Estimated by a model fitted to DFT

crystal & theory & remark & work of separation [J m-2] \\
\hline
film of P-3m1 HfTe2(0001) on P63/mmc Zr(0001) & surrogate r2SCAN+rVV10 & - & 1.67 \\
Fd-3m YPt2(100) on P63/mcm Zr5Si3(10-10) & surrogate r2SCAN+rVV10 & - & 3.41 \\
film of I4/mcm TlInSe2(110) on F-43m SiGe(110) & surrogate r2SCAN+rVV10 & - & 1.43 \\
film of I4/mmm ZrH2(101) on P4/mmm TiAl(101) & surrogate r2SCAN+rVV10 & - & 2.74 \\
Fm-3m TiN(100) on R-3m KBiS2(10-14) & surrogate r2SCAN+rVV10 & this method failed a lab check: work of separation & 0.94 \\
film of Cmcm LaRh(001) on Pm-3m ZrRu(110) & surrogate r2SCAN+rVV10 & - & 2.75 \\
film of P6/mmm LaGa2(10-11) on Fm-3m SnTe(100) & surrogate r2SCAN+rVV10 & this method failed a lab check: work of separation & 1.13 \\
Fd-3m LiZn(110) on I4/mcm Mo5Si3(101) & surrogate r2SCAN+rVV10 & - & 2.73 \\
film of C2/m Ni3Sn4(20-1) on R-3m RbLuSe2(0001) & surrogate r2SCAN+rVV10 & this method failed a lab check: work of separation & 0.47 \\
film of P4/mmm MnPt(001) on I4/mmm In(110) & surrogate r2SCAN+rVV10 & - & 2.62 \\
film of P-43m Cu3NbS4(100) on I4/mmm Sr4As2O(001) & surrogate r2SCAN+rVV10 & - & 1.07 \\
film of C2 Ni5Ge3(100) on Im-3m Nb(110) & surrogate r2SCAN+rVV10 & - & 4.09 \\
film of P6/mmm BaAg5(0001) on Pbcn V2C(110) & surrogate r2SCAN+rVV10 & - & 2.79 \\
film of Fm-3m Al(100) on I4/mmm Y2BiO2(001) & surrogate r2SCAN+rVV10 & - & 2.4 \\
film of Pmmn CuTe(001) on Fm-3m HfN(100) & surrogate r2SCAN+rVV10 & - & 1.47 \\
film of Pm-3m ZrRu(110) on P63mc CdSe(10-10) & surrogate r2SCAN+rVV10 & this method failed a lab check: work of separation & 1.77 \\
YF3(001) covered by Sb(0001) & surrogate r2SCAN+rVV10 & this method failed a lab check: a work of adhesion's change between two substrates & 0.29 \\
film of P42/mnm TaO2(100) on I4/mmm In(101) & surrogate r2SCAN+rVV10 & - & 0.38 \\
film of Pm-3m SrHg(111) on R-3m KPrTe2(0001) & surrogate r2SCAN+rVV10 & this method failed a lab check: work of separation & 0.57 \\
Fm-3m Ca(111) on F-43m BAs(110) & surrogate r2SCAN+rVV10 & this method failed a lab check: work of separation & 1.92 \\
film of P63/mmc TiSe(10-10) on P21212 Pd7Se4(010) & surrogate r2SCAN+rVV10 & - & 1.63 \\
Ag(001) on Zr-ended SrZrO3(010) (orthorhombic perovskite structure) & surrogate r2SCAN+rVV10 & this method failed a lab check: a work of adhesion's change between two substrates & 0.93 \\
film of R-3m YOF(0001) on R-3m RbTmO2(0001) & surrogate r2SCAN+rVV10 & - & 0.18 \\
film of Im-3m Ta(100) on Cmcm FeAl6(111) & surrogate r2SCAN+rVV10 & - & 3.99 \\
film of P21/m TaS3(10-2) on P63/mmc PtSn(10-11) & surrogate r2SCAN+rVV10 & - & 0.89 \\
Cmcm Ca3VN3(100) on Pnma LaBO3(101) & surrogate r2SCAN+rVV10 & - & 1.14 \\
film of Cmcm LaRh(010) on Fm-3m Co2MnGe(110) & surrogate r2SCAN+rVV10 & - & 2.5 \\
film of Pm-3m PrCd(111) on P63mc GaN(10-10) & surrogate r2SCAN+rVV10 & this method failed a lab check: work of separation & 2.32 \\
Fd-3m LaPt2(110) on P6/mmm ThNi2(10-10) & surrogate r2SCAN+rVV10 & - & 3.58 \\
film of Pm-3m LaB6(111) on Immm RbO(011) & surrogate r2SCAN+rVV10 & this method failed a lab check: work of separation & 0.39 \\
film of Fm-3m ScS(100) on Fd-3m LuIr2(110) & surrogate r2SCAN+rVV10 & - & 3.07 \\
film of R-3m Bi(0001) on Fddd RuAl2(001) & surrogate r2SCAN+rVV10 & this method failed a lab check: work of separation & 1.42 \\